{"compound": "Cu2Se2O5P2", "space_group": "P-1", "method": "ML-r²SCAN", "mean electron mass [electron masses]": 10.8}